copper silver sulfide Cu2Ag4S9 in P4/nmm by ML-r²SCAN → reflectivity (633 nm) 25 %
Sc-Mn-Ru compound ScMn3Ru4 in Pmmm by ML-r²SCAN → reflectivity (633 nm) 55 %
PtBe2B2 in Pmmn by ML-r²SCAN → reflectivity (633 nm) 48 %
Ca-Rh-Ru-Ga compound CaRh2RuGa4 in R-3m by ML-r²SCAN → reflectivity (633 nm) 52 %
Pt5Ge in Cmmm by ML-r²SCAN → reflectivity (633 nm) 64 %
V-Cu-Co compound VCu2Co3 in Cmmm by ML-r²SCAN → reflectivity (633 nm) 64 %
Mo-Co compound MoCo8 in I4/mmm by ML-r²SCAN → reflectivity (633 nm) 64 %
Mg-Co-Ga compound MgCo2Ga3 in Cmcm by ML-r²SCAN → reflectivity (633 nm) 50 %
BiAs7W8 in R-3m by ML-r²SCAN → reflectivity (633 nm) 51 %
La-Ag-Ga compound La4AgGa in P4/mmm by ML-r²SCAN → reflectivity (633 nm) 62 %
Sc2BIn3 in P4/mmm by ML-r²SCAN → reflectivity (633 nm) 54 %
plutonium palladium oxide PuPd2O4 in I4_1/a by ML-r²SCAN → reflectivity (633 nm) 26 %